Estimated by a model fitted to DFT

According to ML-hybrid DFT (HSE06), the yttrium-sodium pair (Y_Hf–Na_Hf) in hafnium zirconate (HfZrO4) (Pc) (ordered alloy) has a binding energy Eb (neutral defects, isolated defects minus complex) of 0.78 eV.

At the surrogate hybrid DFT (HSE06) level, the lithium-hydrogen pair (Li_i–H_i) in elemental silicon (Si) shows a binding energy Eb (neutral defects, isolated defects minus complex) of 1.59 eV.

At the surrogate hybrid DFT (HSE06) level, the beryllium-titanium pair (Be_i–Ti_Ga) in monoclinic gallia shows a binding energy Eb (neutral defects, isolated defects minus complex) of 0.09 eV.

According to estimated hybrid DFT (HSE06), the hydrogen-beryllium pair (H_i–Be_i) in aluminium nitride (AlN) has a binding energy Eb ((Be_i-H_i)^{+} from Be_i^{2+} + H_i^{-}, isolated defects minus complex) of 2.23 eV.

At the ML-estimated hybrid DFT (HSE06) level, the nitrogen-lutetium pair (N_i–Lu_Ga) in gallium(III) nitride (GaN) shows a binding energy Eb ((Lu_Ga-N_i)^{-} from Lu_Ga^{0} + N_i^{-}, isolated defects minus complex) of 0.59 eV.

At the ML-estimated hybrid DFT (HSE06) level, the vacancy-lutetium pair (V_Hf–Lu_Hf) in baddeleyite-type hafnium dioxide shows a binding energy Eb (neutral defects, isolated defects minus complex) of 0.87 eV.

At the ML-hybrid DFT (HSE06) level, the nitrogen-beryllium pair (N_O–Be_Y) in C-type yttrium(III) oxide shows a binding energy Eb (neutral defects, isolated defects minus complex) of 1.82 eV.

At the ML-predicted hybrid DFT (HSE06) level, the nickel-phosphorus pair (Ni_i–P_Si) in 4H-carborundum (P63mc) shows a binding energy Eb (Fermi level in the middle of the gap, isolated defects minus complex) of 0.13 eV.

At the estimated hybrid DFT (HSE06) level, the zinc-lutetium pair (Zn_Ge–Lu_Ge) in alpha-quartz germanium oxide shows a binding energy Eb ((Lu_Ge-Zn_Ge)^{2-} from Lu_Ge^{-} + Zn_Ge^{-}, isolated defects minus complex) of 0.18 eV.

At the estimated hybrid DFT (HSE06) level, a complex of vanadium at an interstitial site and a strontium-for-zirconium substitution in baddeleyite (zirconium oxide) shows a binding energy Eb ((Sr_Zr-vanadium_i)^{+} from Sr_Zr^{2-} + vanadium_i^{3+}, isolated defects minus complex) of 1.67 eV.

According to ML-predicted hybrid DFT (HSE06), the lithium-zinc pair (Li_i–Zn_Mo) in 2H-molybdenum(IV) sulfide has a binding energy Eb ((Zn_Mo-Li_i)^{2-} from Zn_Mo^{3-} + Li_i^{+}, isolated defects minus complex) of 1.46 eV.

According to estimated hybrid DFT (HSE06), In on Sn's site next to Mg on Sn's site in rutile SnO2 (P42/mnm) has a binding energy Eb ((In_Sn-Mg_Sn)^{+} from In_Sn^{0} + Mg_Sn^{+}, isolated defects minus complex) of 0.95 eV.

According to ML-predicted hybrid DFT (HSE06), the chromium-beryllium pair (Cr_i–Be_Al) in alpha-aluminium oxide (R-3c) has a binding energy Eb ((Be_Al-Cr_i)^{0} from Be_Al^{-} + Cr_i^{+}, isolated defects minus complex) of 1.09 eV.

According to ML-hybrid DFT (HSE06), the silicon-aluminum pair (Si_In–Al_Ga) in CuAu-type InGaAs2 (ordered alloy) has a binding energy Eb ((Al_Ga-Si_In)^{+} from Al_Ga^{0} + Si_In^{+}, isolated defects minus complex) of -0.02 eV.

At the estimated hybrid DFT (HSE06) level, the lithium-lithium pair (Li_i–Li_i) in zincblende SiGe (ordered alloy) shows a binding energy Eb (Fermi level at the valence band maximum, isolated defects minus complex) of -0.27 eV.

According to ML-predicted hybrid DFT (HSE06), the zirconium-calcium pair (Zr_Si–Ca_Si) in alpha-quartz silicon dioxide has a binding energy Eb ((Ca_Si-Zr_Si)^{+} from Ca_Si^{+} + Zr_Si^{0}, isolated defects minus complex) of 0.68 eV.

At the surrogate hybrid DFT (HSE06) level, S on As's site next to interstitial C in zinc-blende AlAs (F-43m) shows a binding energy Eb ((S_As-C_i)^{0} from S_As^{+} + C_i^{-}, isolated defects minus complex) of 0.99 eV.

According to estimated hybrid DFT (HSE06), the iodine-hafnium pair (I_N–Hf_B) in boron nitride (BN) (F-43m) has a binding energy Eb (neutral defects, isolated defects minus complex) of 2.21 eV.

At the ML-estimated hybrid DFT (HSE06) level, Cl on P's site next to Zn on Ga's site in zinc-blende GaP (F-43m) shows a binding energy Eb ((Cl_P-Zn_Ga)^{+} from Cl_P^{2+} + Zn_Ga^{-}, isolated defects minus complex) of 1.17 eV.

According to surrogate hybrid DFT (HSE06), the chromium-bismuth pair (Cr_i–Bi_Ge) in germanium (Ge) has a binding energy Eb ((Bi_Ge-Cr_i)^{+} from Bi_Ge^{+} + Cr_i^{0}, isolated defects minus complex) of 0.21 eV.

According to surrogate hybrid DFT (HSE06), the vacancy-arsenic pair (V_O–As_In) in bixbyite indium sesquioxide has a binding energy Eb (Fermi level in the middle of the gap, isolated defects minus complex) of -0.82 eV.

At the surrogate hybrid DFT (HSE06) level, the fluorine-cadmium pair (F_O–Cd_Al) in rhombohedral lanthanum aluminum oxide (R-3c) shows a binding energy Eb (neutral defects, isolated defects minus complex) of 5.13 eV.